Estimated by a model fitted to DFT

P6/mmm TaB2(0001) on Im-3m Na(111); estimated r2SCAN+rVV10; ideal work of separation (W_sep): 1.54 J m-2
Pnma Nb2C (201)/Cmcm YGe (010) junction; estimated r2SCAN+rVV10; ideal work of separation (W_sep): 2.81 J m-2
I4_1/amd YSi2 (103)/Immm Ti3B4 (001) junction; estimated r2SCAN+rVV10; ideal work of separation (W_sep): 2.92 J m-2
Pm-3m NdCd(100) on Im-3m Li(100); estimated r2SCAN+rVV10; ideal work of separation (W_sep): 1.41 J m-2